calcium copper scandium oxide (Ca4Cu2Sc2O9) (No. 43) was studied in ML-HSE, where its high-frequency dielectric constant equals 4.03. The (010) face of scandium tantalum sulfide (Sc2TaS5) (No. 13) was studied in ML-r²SCAN+rVV10, where its specific surface energy equals 0.55 J/m². Within ML-GGA-PBEsol, Ni3Cu (Pm-3m) is found to have a room-temperature resistivity of 2.85 micro-ohm cm. Within ML-r²SCAN, a neutral N vacancy in strontium cobalt nitride (SrCoN) (No. 131) (under nitrogen-rich conditions) is found to have a ΔEf of 3.79 eV. Within ML-HSE, indium gallium arsenide (In2GaAs3) (No. 119) is found to have a predicted band-gap energy of 0.56 eV. Within ML-r²SCAN, amorphous S0.85Pb0.1Te0.05 (remark: a learned potential made the glass) is found to have a total dielectric constant (electronic + ionic) of 9.3. The (20-1) face of AsCuGeP (No. 9) was studied in ML-r²SCAN, where its specific surface energy equals 0.72 J/m². Within ML-r²SCAN, amorphous Ge0.47Zr0.39Ti0.14Ox (remark: a learned potential made the glass) is found to have a total dielectric constant (electronic + ionic) of 13.9. BaCrLi2O8Tl4 (No. 7) was studied in ML-r²SCAN+U, where its me* equals 1.68 m_0. the NbAl3/SiGe(001) contact was studied in ML-r²SCAN with HSE06 band edges (remark: this method failed a lab check), where its Ec − EF at the interface equals 0.55 eV. Within ML-r²SCAN, quasi-harmonic to first order, scandium tungsten nitride (Sc2WN4) (No. 62) is found to have a direction-averaged linear expansion coefficient αL(300 K) computed with the r2SCAN functional of 5.7 ppm/°C. Within ML-HSE, interstitial Cu in ZnAu2S4O4 (Fdd2) (remark: further charges may be stable) is found to have a charge-state transition level (+/0) referenced to the VBM of 2.08 eV. Y8SiSe3S4 (R-3m) was studied in ML-r²SCAN, where its predicted band-gap energy equals 0.00 eV. the HfGa3/GaN(0001) contact was studied in ML-r²SCAN with HSE06 band edges (remark: this method failed a lab check), where its Ec − EF at the interface equals 0.37 eV. VPt on amorphous Al2O3 was studied in ML-r²SCAN (remark: a learned potential made the glass), where its work of separation with slabs frozen at the interface geometry equals 2.13 J/m². Within ML-r²SCAN, Ta3Lu on top of a-HfO2 (remark: a learned potential made the glass; this method failed a lab check) is found to have a WF_eff of 3.42 eV. CaCrLiO8P2 (No. 8) was studied in ML-r²SCAN+U, where its K0 equals 99 GPa. the In0.9375Ga0.0625As0.5625P0.4375/In0.25Al0.25Ga0.5As heterojunction grown on GaSb(001) was studied in ML-HSE06 + SOC (remark: this method failed a lab check), where its VBM of In0.9375Ga0.0625As0.5625P0.4375 relative to In0.25Al0.25Ga0.5As equals -0.20 eV. amorphous Hf0.38Ba0.38Al0.19Ga0.05O1.5 was studied in ML-r²SCAN with HSE06's shift (remark: a learned potential made the glass; this method failed a lab check), where its predicted band gap energy by the Tauc method equals 5.29 eV. Within ML-r²SCAN+rVV10, BaSr3Zr4Sn19 intermetallic (No. 160) is found to have a predicted band-gap energy of 0.00 eV. 1L-GaTe on a Pd(111) electrode was studied in ML-r²SCAN+rVV10, where its unrelaxed interfacial cleavage energy equals 1.44 J/m². Within ML-r²SCAN+rVV10, thallium titanium oxide (Tl6Ti2O7) (No. 148) is found to have a formation enthalpy of -1.79 eV atom⁻¹. aluminum telluride (Al3Te5) (No. 14) (temperature: 300) was studied in ML-r²SCAN+rVV10, where its isotope-pure κph at T = 300 K, averaged over directions (BTE, r2SCAN) equals 1.50 W m⁻¹ K⁻¹. monolayer Sb2Te3 on As(0001) was studied in ML-r²SCAN+rVV10, where its unrelaxed interfacial cleavage energy equals 0.29 J/m².